ML estimates for real and hypothetical materials (not calculations).

Formula & Symmetry & System & Theory & Remark & Result \\
\hline
CsV3Se3 & P21/m & (001) surface & ML-r2SCAN & - & work function φ 2.76 eV \\
Hg₃Se₂S & Cc, monoclinic & - & ML-r2SCAN+rVV10 & - & bulk elastic modulus 55 GPa \\
Cd₃Mn₂Te₅ & I4̄m2, tetragonal & - & ML-r2SCAN & - & rigidity modulus 13.0 GPa \\
Ba2CaSn2O2 & P21/m & - & ML-r2SCAN & - & ρ(300 K) 55 μΩ·cm \\
TiAl3Po3At2 & Pmma & - & ML-r2SCAN+rVV10 & - & estimated E_gap 0.43 eV \\
SiS₂ & P2₁/c, monoclinic & silicon-on-sulfur antisite defect & ML-HSE06 & further charges may be stable & (0/−1) CTL above the VBM 2.83 eV \\
amorphous Se72Ti18Sc10 oxynitride with 34% N & - & - & an ML model of a learned potential & - & density 3.99 g cm⁻³ \\
film of BaCu₂S₂(001) (Pnma) on InGaN₂(010) (Pmc2₁) [wurtzite (10-10)] & - & - & ML-r2SCAN+rVV10 with HSE06 band edges & - & VBO (film − the substrate) 0.84 eV \\
Ga₅Pb(201) slab & Cmmm, orthorhombic & - & ML-RPBE & - & DFT-RPBE adsorption energy E_ads of H 0.45 eV \\
Y₂PbAmO₆ & P1̄, triclinic & - & ML-r2SCAN & - & electron band mass 10.2 m_0 \\
monoclinic Ag₂CO₃ & - & at 300 K & ML-r2SCAN & - & isotopically pure lattice thermal conductivity 1.42 W m-1 K-1 \\
NbGa₂₆As₂₇ & F4̄3m, cubic & one gallium and one niobium atom with their lattice sites swapped, charge: 0 & ML-r2SCAN+rVV10 & - & swap energy ΔE_swap for two nearby atoms 0.16 eV \\
CuScS₂(112̄0) (P3m1) on a titanium dioxide (101) (I4₁/amd) substrate & - & - & ML-r2SCAN+rVV10 & this method failed a lab check & ideal work of separation 0.84 J/m² \\
glassy S₀.₇₂Ge₀.₁₄Sb₀.₁₁Al₀.₀₃ & - & - & ML-r2SCAN+D3 & a learned potential made the glass & estimated band gap excluding tail states 2.08 eV \\
bilayer VPS₃ & - & - & ML-r2SCAN+rVV10 & this method failed a lab check & W_sep 0.264 J/m² \\
Zn₄B₆O₁₂Se(411) slab & I4̄3m, cubic & from the bulk band edges & ML-HSE06 & - & ionization potential 8.40 eV \\
β-AlGaO₃/β-AlIn₀.₅Ga₀.₅O₃ heterostructure (substrate: β-Al₀.₂₅Ga₁.₇₅O₃(001)) & - & - & an ML model of a dielectric-dependent hybrid + SOC & this method failed a lab check & CBO (second layer − the first layer) -0.81 eV \\
BiWO₄ & P2/c, monoclinic & - & ML-r2SCAN+U, with HSE06's ε∞ & - & static dielectric constant 42.5 \\
Fm-3m SrF2(110) on R-3 ZnPtF6(01-12) & - & - & ML-r2SCAN+rVV10 with HSE06 band edges & - & VBO (film − the substrate) 0.85 eV \\
Sc₅O₆(201) slab & C2/m, monoclinic & - & ML-RPBE & - & DFT-RPBE adsorption energy E_ads of Cl -2.82 eV \\
InGaAs (In fraction 0.9375)/AlAsSb (Sb fraction 0.875) heterostructure (substrate: InAs(001)) & - & - & ML-HSE06 + SOC & this method failed a lab check & VBO (first layer − the second layer) -0.13 eV \\
LiDySn(101̄6) slab & P6₃mc, hexagonal & - & ML-r2SCAN & - & work function φ 3.37 eV \\
RbInW₂O₈ & P3̄m1, trigonal & - & ML-r2SCAN & - & heat of formation -2.24 eV/atom \\
platinum dialuminide contact on aluminum nitride (101̄0) & - & - & ML-r2SCAN & - & areal energy density of the interface 2.03 J/m² \\
Mn₂Mo₃S₈ & P6₃mc, hexagonal & - & ML-HSE06 & - & electronic contribution to the dielectric constant 10.9 \\
SrBi2SnO6 & R3 & - & ML-r2SCAN & - & electron band mass 1.32 m_0 \\
YIr & P21/m & (20-1) surface & ML-r2SCAN & - & work function φ 3.40 eV \\
barium(110)/yttrium oxyfluoride (0001) & - & - & ML-r2SCAN+rVV10 & this method failed a lab check & ideal work of separation 0.40 J/m² \\
Rb20Ce15Pa5Se16S24 & R-3m & - & ML-r2SCAN+rVV10 & - & bulk elastic modulus 40.4 GPa \\
MgGaGeN₃ & P3m1, trigonal & - & ML-r2SCANh & - & static dielectric constant 9.7 \\
Sr₃PdGe₃ & C2/m, monoclinic & - & ML-PBEsol + SOC & - & ρ(300 K) 65 μΩ·cm \\
P63/mmc CaIn2P2(0001) on P-3m1 BaMg2As2(0001) & - & - & ML-r2SCAN+rVV10 & this method failed a lab check & ideal work of separation 1.14 J/m² \\